{"formula": "Ta(110) on top of SrHfO3(001)", "xc": "ML-r2SCAN+rVV10 with HSE06 band edges", "electron barrier [eV]": 1.29}
{"formula": "Pd(111) on top of ZnO(10−10)", "xc": "ML-r2SCAN+rVV10 with HSE06 band edges", "electron barrier [eV]": 0.67}
{"formula": "Cd(0001) on top of baddeleyite-structured HfO2(−111)", "xc": "ML-r2SCAN+rVV10 with HSE06 band edges", "electron barrier [eV]": 1.50}
{"formula": "CuPd(110) on Al2O3(11−20) (corundum structure)", "xc": "ML-r2SCAN+rVV10 with HSE06 band edges", "electron barrier [eV]": 3.63}
{"formula": "Ir(001) on LiNbO3(11−20) (lithium niobate structure)", "xc": "ML-r2SCAN+rVV10 with HSE06 band edges", "electron barrier [eV]": 1.47}
{"formula": "Sb(0001) on top of Y2SiO5(001)", "xc": "ML-r2SCAN+rVV10 with HSE06 band edges", "electron barrier [eV]": 3.79}
{"formula": "Ir(001) on top of PbO(001)", "xc": "ML-r2SCAN+rVV10 with HSE06 band edges", "electron barrier [eV]": 0.89}
{"formula": "V(110) on top of MgTiO3(0001)", "xc": "ML-r2SCAN+rVV10 with HSE06 band edges", "electron barrier [eV]": 0.44}